Sr2CoPdZn (R3m); ML-DFT-r2SCAN; ħω_p (intraband, unscreened): 3.2 eV
Au2ZnAl (P4/mmm); ML-DFT-r2SCAN; ħω_p (intraband, unscreened): 8.2 eV
TaPd (Pnnm); ML-DFT-r2SCAN; ħω_p (intraband, unscreened): 5.5 eV
NpCu4F (F-43m); ML-DFT-r2SCAN; ħω_p (intraband, unscreened): 1.7 eV
Ti4Sb2Sn3O3 (C2/c); ML-DFT-r2SCAN; ħω_p (intraband, unscreened): 3.7 eV
Ni5SiBi (P4/mmm); ML-DFT-r2SCAN; ħω_p (intraband, unscreened): 3.7 eV
Y4Ru2Pt2W3C4 (P4/mmm); ML-DFT-r2SCAN; ħω_p (intraband, unscreened): 3.6 eV
Ga2Si5Ir8Pt3 (Ibam); ML-DFT-r2SCAN; ħω_p (intraband, unscreened): 3.1 eV
LaHfMg4 (Cmcm); ML-DFT-r2SCAN; ħω_p (intraband, unscreened): 2.9 eV
SrRh6Sn6 (R3); ML-DFT-r2SCAN; ħω_p (intraband, unscreened): 2.3 eV
YCa6Zn2 (C2/m); ML-DFT-r2SCAN; ħω_p (intraband, unscreened): 2.6 eV
ScTi2Cu4Si4 (Immm); ML-DFT-r2SCAN; ħω_p (intraband, unscreened): 2.8 eV